Estimated by a model fitted to DFT

Nb4O5 (201) [P42/nmc] grown on ScVO4 (100) [I41/amd] by ML-predicted r2SCAN+rVV10 (remark: this method failed a lab check: work of separation) → work of separation (WoS) 1.7 J m-2
Al (110) [Fm-3m] grown on Nd2O3 (0001) [P-3m1] by ML-predicted r2SCAN+rVV10 (remark: this method failed a lab check: work of separation) → work of separation (WoS) 1.1 J m-2
P6/mmm YSi2(11-20) on Pmn21 Cu2ZnSiS4(010) by ML-predicted r2SCAN+rVV10 (remark: this method failed a lab check: work of separation) → work of separation (WoS) 0.8 J m-2
La10Si8O3 (10-10) [P6/mmm] grown on NbTe2 (10-1) [C2/m] by ML-predicted r2SCAN+rVV10 → work of separation (WoS) 1.1 J m-2
Fe3Al (111) [Fm-3m] grown on ScS (100) [Fm-3m] by ML-predicted r2SCAN+rVV10 → work of separation (WoS) 1.8 J m-2
I4/mcm Zr2Ni(101) on F-43m TaRuSb(110) by ML-predicted r2SCAN+rVV10 (remark: this method failed a lab check: work of separation) → work of separation (WoS) 3.5 J m-2
Cu (001)/CdF2 (111) interface by ML-predicted r2SCAN+rVV10 (remark: this method failed a lab check: a work of adhesion's change between two substrates) → interfacial cleavage energy 0.9 J m-2
P63/mmc Mg(0001) on Im-3m Ta(110) by ML-predicted r2SCAN+rVV10 → work of separation (WoS) 2.8 J m-2
Os (0001)/SrMoO4 (001) interface by ML-predicted r2SCAN+rVV10 (remark: this method failed a lab check: a work of adhesion's change between two substrates) → interfacial cleavage energy 0.9 J m-2
P6/mmm YbSi2(11-20) on Fm-3m Pt(111) by ML-predicted r2SCAN+rVV10 → work of separation (WoS) 4.2 J m-2
Ru (10-11) [P63/mmc] grown on Cu15Si4 (110) [I-43d] by ML-predicted r2SCAN+rVV10 → work of separation (WoS) 4.6 J m-2
Au (100) [Fm-3m] grown on CuGaO2 (11-20) [R-3m] by ML-predicted r2SCAN+rVV10 (remark: this method failed a lab check: work of separation) → work of separation (WoS) 1.3 J m-2
TbTe (100) [Fm-3m] grown on MgI2 (0001) [P-3m1] by ML-predicted r2SCAN+rVV10 (remark: this method failed a lab check: work of separation) → work of separation (WoS) 0.3 J m-2
Pnma CoB(210) on R-3m LiPb(10-11) by ML-predicted r2SCAN+rVV10 → work of separation (WoS) 2 J m-2
Pb (111) [Fm-3m] grown on YSi (001) [Cmcm] by ML-predicted r2SCAN+rVV10 → work of separation (WoS) 1.3 J m-2
NiGe (001) [Pnma] grown on HfW2 (100) [Fd-3m] by ML-predicted r2SCAN+rVV10 → work of separation (WoS) 4.6 J m-2
Fddd Ag2SO4(011) on Pnma CaZrO3(100) by ML-predicted r2SCAN+rVV10 → work of separation (WoS) 1.4 J m-2
TbHg (100) [Pm-3m] grown on W (111) [Im-3m] by ML-predicted r2SCAN+rVV10 → work of separation (WoS) 3.7 J m-2
WC (10-10) [P-6m2] grown on GeO2 (10-11) [P3121] by ML-predicted r2SCAN+rVV10 (remark: this method failed a lab check: work of separation) → work of separation (WoS) 1.8 J m-2
Pm-3m Ba3SnO(100) on Fm-3m DyH2(111) by ML-predicted r2SCAN+rVV10 → work of separation (WoS) 0.9 J m-2
MoSi2 (001) [I4/mmm] grown on Ti2InN (0001) [P63/mmc] by ML-predicted r2SCAN+rVV10 → work of separation (WoS) 4.7 J m-2
Cu (001)/MgB-terminated MgB2 (10−14) interface by ML-predicted r2SCAN+rVV10 (remark: this method has passed no lab check, and failed one on pairs that react) → interfacial cleavage energy 2.8 J m-2
ScB2 (0001) [P6/mmm] grown on GeTe (110) [Fm-3m] by ML-predicted r2SCAN+rVV10 (remark: this method failed a lab check: work of separation) → work of separation (WoS) 2.3 J m-2
Cmcm ScSi(001) on R-3c Al6Ge5(10-11) by ML-predicted r2SCAN+rVV10 (remark: this method failed a lab check: work of separation) → work of separation (WoS) 2.1 J m-2
Pm-3m TbMg(110) on P63mc ZnO(11-20) by ML-predicted r2SCAN+rVV10 (remark: this method failed a lab check: work of separation) → work of separation (WoS) 2.7 J m-2
Rh2P (110) [Fm-3m] grown on YSi (010) [Cmcm] by ML-predicted r2SCAN+rVV10 → work of separation (WoS) 3 J m-2
LaZn5 (10-10) [P6/mmm] grown on TiAlN2 (001) [P4/mmm] [rock salt (100)] by ML-predicted r2SCAN+rVV10 → work of separation (WoS) 1.8 J m-2
Cmcm NiB(010) on Pm-3m RbAu(100) by ML-predicted r2SCAN+rVV10 (remark: this method failed a lab check: work of separation) → work of separation (WoS) 1.3 J m-2
Ir (111) [Fm-3m] grown on Ni3C (10-14) [R-3c] by ML-predicted r2SCAN+rVV10 → work of separation (WoS) 4.4 J m-2
FePt (001) [P4/mmm] grown on NbRh3 (100) [Pm-3m] by ML-predicted r2SCAN+rVV10 → work of separation (WoS) 6.3 J m-2
Li (110) [Im-3m] grown on RbAlF4 (001) [P4/mbm] by ML-predicted r2SCAN+rVV10 (remark: this method failed a lab check: work of separation) → work of separation (WoS) 0 J m-2
P4/mmm TiAl(001) on Pnma NiSi(001) by ML-predicted r2SCAN+rVV10 → work of separation (WoS) 4.7 J m-2